| Formula | Method | Remark | ΔE<sub>form</sub> [eV per atom] |
|---|---|---|---|
| amorphous La65Al16Nb19 | ML-r²SCAN | a learned potential made the glass | 0.04 |
| amorphous Si47N53 | ML-r²SCAN | a learned potential made the glass | -1.01 |
| amorphous Si36H64 at 1.650 g/cm³ | ML-r2SCAN+rVV10 | a learned potential made the glass | 0.03 |
| melt-quenched amorphous Fe–W–Si (85 at.% Fe, 6 at.% W and 9 at.% Si) | ML-r²SCAN | a learned potential made the glass | 0.11 |
| glassy C:H (17 at.% H, density 2.146 g/cm³) | ML-r2SCAN+rVV10 | a learned potential made the glass | 0.41 |
| melt-quenched amorphous Fe–Si–P (71 at.% Fe, 16 at.% Si and 13 at.% P) | ML-r²SCAN | a learned potential made the glass | -0.14 |
| amorphous Si78Al17Ca5 oxynitride with 49% N | ML-r2SCAN+rVV10 | a learned potential made the glass | -2.02 |
| glassy Ga–Te–Se (46 at.% Ga, 24 at.% Te and 30 at.% Se) | ML-r2SCAN+rVV10 | a learned potential made the glass | -0.44 |
| glassy Ge–As–Te–Se (27 at.% Ge, 20 at.% As, 17 at.% Te and 36 at.% Se) | ML-r2SCAN+rVV10 | a learned potential made the glass | -0.05 |
| amorphous Hf91Lu9 oxynitride with 38% N | ML-r2SCAN+rVV10 | a learned potential made the glass | -2.94 |
| melt-quenched amorphous Co–Nb–B–P (48 at.% Co, 20 at.% Nb, 18 at.% B and 14 at.% P) | ML-r²SCAN | a learned potential made the glass | -0.25 |
| melt-quenched amorphous Co–Zr–Fe (73 at.% Co, 17 at.% Zr and 10 at.% Fe) | ML-r²SCAN | a learned potential made the glass | -0.02 |